Estimates for ideal, clean interfaces

We ran estimated r2SCAN+rVV10 on hexagonal Nb2AlC (0001) with a tetragonal Zr2Ni (211) overlayer and found that its work of separation is 4.29 J/m².

We ran estimated r2SCAN+rVV10 on tetragonal Sr4As2O (001) with a ferroelectric orthorhombic HfO2 (100) overlayer and found that its work of separation is 1.37 J/m².

When Pm-3m MgPd(100) on F-43m CdTe(110) is calculated with estimated r2SCAN+rVV10 (remark: this method failed a lab check: work of separation), the work of separation is 1.53 J/m².

We ran estimated r2SCAN+rVV10 on cubic BN (100) with a cubic FeNi3 (111) overlayer (remark: this method failed a lab check: work of separation) and found that its work of separation is 2.8 J/m².